# Properties predicted by machine learning (not simulated directly)

Calculations on a-ZrO2 with a crystalline PtRu overlayer with ML-r2SCAN (remark: a learned potential made the glass) yield a unrelaxed work of separation of 1.59 J/m². Calculations on crystalline Al3Ta on amorphous ZrO2 with 4.5 O/nm² between them with ML-r2SCAN (remark: a learned potential made the glass) yield a unrelaxed work of separation of 2.79 J/m². Calculations on a-SiO2 with a Mo3W overlayer with ML-r2SCAN (remark: a learned potential made the glass) yield a unrelaxed work of separation of 1.83 J/m². With ML-r2SCAN, we obtain for a-HfO2 with a Pt3Ba overlayer (remark: a learned potential made the glass) a unrelaxed work of separation of 1.78 J/m². Calculations on a-ZrO2 with a Ca3Ta overlayer with ML-r2SCAN (remark: a learned potential made the glass) yield a unrelaxed work of separation of 3.48 J/m². Calculations on a-ZrO2 with a RuN overlayer with ML-r2SCAN (remark: a learned potential made the glass) yield a unrelaxed work of separation of 2.03 J/m². With ML-r2SCAN, we obtain for a-Al2O3 with a Tl3Pb overlayer (remark: a learned potential made the glass) a unrelaxed work of separation of 0.28 J/m². Calculations on a-ZrO2 with a largely disordered LaTc overlayer with ML-r2SCAN (remark: a learned potential made the glass) yield a unrelaxed work of separation of 3.99 J/m².